ML-r2SCAN gives MgScPd2Ga2 in P-3m1 a mean interband ε2 from 800 to 2500 nm of 23.4.
ML-r2SCAN gives Sr$_3$PtAl$_3$Sn$_2$ in P$\bar{6}$2m, hexagonal a mean interband ε2 from 800 to 2500 nm of 19.9.
ML-r2SCAN gives Ca$_2$Ag$_3$CuAl$_4$ in R3m, rhombohedral a mean interband ε2 from 800 to 2500 nm of 33.5.
ML-r2SCAN gives Rh$_2$NbZn$_3$ in P4/mmm, tetragonal a mean interband ε2 from 800 to 2500 nm of 37.3.